Formula	Symmetry	Functional	me* [mₑ]
monoclinic As6 Bi1 Dy1 Ga9 In9 Se21	P2	ML-r²SCAN+rVV10	0.148